Ga2Al4Te4Se2O3 in Cc was studied in ML-HSE, where its electronic permittivity equals 5.8.
Within ML-HSE06, on the structure from r2SCAN+rVV10, HgErRbBr6 in P312 is found to have an electronic permittivity in HSE06 of 3.2.
Sr2SiTe2Se2 in P21/m was studied in ML-r2SCAN and r2SCAN+rVV10, where its electronic permittivity equals 6.1.
Within ML-r2SCAN+U and HSE06, Ni2MgTeO6 in P21/c is found to have an electronic permittivity of 3.9.
NiCuO2 in Pmna was studied in ML-r²SCAN, where its electronic permittivity equals 7.1.
Na3HfCu4Te4Au3S3 in Pmc21 was studied in ML-HSE, where its electronic permittivity equals 7.8.
Within ML-r2SCAN and HSE06, Cu2CaBa3O6 in Cm is found to have an electronic permittivity of 4.4.
ZnMnAl4O8 in F-43m was studied in ML-HSE, where its electronic permittivity equals 3.2.
Sb2O3 in Pnma was studied in ML-r2SCAN and r2SCAN+rVV10, where its electronic permittivity equals 5.5.
BaRb2GeTe4 in P21212 was studied in ML-r2SCAN and r2SCAN+rVV10, where its electronic permittivity equals 5.6.
Within ML-HSE, Ag3Be2Sc7Hf3S20 in Imma is found to have an electronic permittivity of 6.5.
Within ML-HSE, LuLiTe2 in P3m1 is found to have an electronic permittivity of 6.2.
Within ML-r²SCAN, HfCdCs2S4 in Pmn21 is found to have an electronic permittivity by r2SCAN of 3.9.
C17H16ClNO in P21 was studied in ML-HSE, where its electronic permittivity equals 2.9.
Within ML-r2SCAN and r2SCAN+rVV10, Ag3SbS3 in R3c is found to have an electronic permittivity of 8.
Within ML-HSE, NbGaO4 in C2/m is found to have an electronic permittivity of 3.9.